# Properties predicted by machine learning for known or invented materials (not simulated directly)

Crystal; Theory; Remark; Work of adhesion (Wad) [J m-2]
Bi2Se2Te homobilayer; ML-r²SCAN+rVV10; this method failed a lab check; 0.292
bilayer InSeS3; ML-r²SCAN+rVV10; this method failed a lab check; 0.275
BiS2 homobilayer; ML-r²SCAN+rVV10; this method failed a lab check; 0.374
bilayer KC2H3O3; ML-r²SCAN+rVV10; this method failed a lab check; 0.223
bilayer HfZrS6; ML-r²SCAN+rVV10; this method failed a lab check; 0.325
ThTe2 homobilayer; ML-r²SCAN+rVV10; this method failed a lab check; 0.255
NiS homobilayer; ML-r²SCAN+rVV10; this method failed a lab check; 0.454
bilayer AgC2S2O6F6; ML-r²SCAN+rVV10; this method failed a lab check; 0.157
CaBr2 homobilayer; ML-r²SCAN+rVV10; this method failed a lab check; 0.173
CoPtS4 homobilayer; ML-r²SCAN+rVV10; this method failed a lab check; 0.683
CrPS4 homobilayer; ML-r²SCAN+rVV10; this method failed a lab check; 0.254
bilayer CuSeO3; ML-r²SCAN+rVV10; this method failed a lab check; 0.345